Rough figures, taken from calculations and perturbed at random

[approximate hybrid DFT (HSE06)] wurtzite gallium(III) nitride, Be_Ga–V_Ga complex (remark: Be_Ga–v_Ga can rearrange into a lower defect): complex binding energy for (Be_Ga–V_Ga)′ from Be_Ga′ + V_Ga^{×} (positive means attraction) = 0.44 eV
[approximate hybrid DFT (HSE06)] diamond cubic silicon, Ga_Si–In_Si complex: complex binding energy for E_F = E_v + E_g/2 (positive means attraction) = -0.18 eV